Estimated by a model fitted to DFT

polar orthorhombic HfO$_2$ [Pca2$_1$, No. 29], Lu on the Hf site next to Na on the Hf site (Lu$_{Hf}$–Na$_{Hf}$) by estimated DFT-HSE06 (remark: shallow levels aren't counted) => trap level E$_t$ − E$_v$ (0/1+) 0.59 eV